Estimates for ideal, clean interfaces

{"compound": "hexagonal AlB2(0001) on top of orthorhombic CoB(001)", "method": "estimated r2SCAN+rVV10", "separation work [J/m²]": 4.5}
{"compound": "orthorhombic K2SO4(001) on top of cubic Cu3TaS4(110)", "method": "estimated r2SCAN+rVV10", "separation work [J/m²]": 0.69}
{"compound": "hexagonal Nb2AlC(10-10) on top of tetragonal PdHg(110)", "method": "estimated r2SCAN+rVV10", "separation work [J/m²]": 1.85}
{"compound": "hexagonal Ho(0001) on top of orthorhombic BaAg2(011)", "method": "estimated r2SCAN+rVV10", "separation work [J/m²]": 1.62}
{"compound": "orthorhombic NiSi(111) on top of hexagonal Tl(10-11)", "method": "estimated r2SCAN+rVV10", "separation work [J/m²]": 1.78}
{"compound": "rhombohedral MoS2(0001) on top of orthorhombic As2O5(100)", "method": "estimated r2SCAN+rVV10", "separation work [J/m²]": 0.35}
{"compound": "cubic Co2MnGa(110) on top of cubic GaP(110)", "method": "estimated r2SCAN+rVV10", "remark": "this method failed a lab check: work of separation", "separation work [J/m²]": 2.23}
{"compound": "hexagonal Cd(0001) on top of orthorhombic Bi2O2S(021)", "method": "estimated r2SCAN+rVV10", "remark": "this method failed a lab check: work of separation", "separation work [J/m²]": 0.51}
{"compound": "orthorhombic InGaN2(100) [wurtzite (11-20)] on top of tetragonal MgGeAs2(100)", "method": "estimated r2SCAN+rVV10", "separation work [J/m²]": 1.78}
{"compound": "hexagonal Ru(10-10) on top of orthorhombic BaPd(111)", "method": "estimated r2SCAN+rVV10", "separation work [J/m²]": 2.64}
{"compound": "Cd(0001) on a Pd-terminated PdCoO2(0001) substrate", "method": "estimated r2SCAN+rVV10", "remark": "this method has passed no lab check, and failed one on pairs that react", "ideal work of separation (W_sep) [J/m²]": 3.11}
{"compound": "tetragonal Ta3B2(110) on top of cubic Cu(111)", "method": "estimated r2SCAN+rVV10", "separation work [J/m²]": 3.89}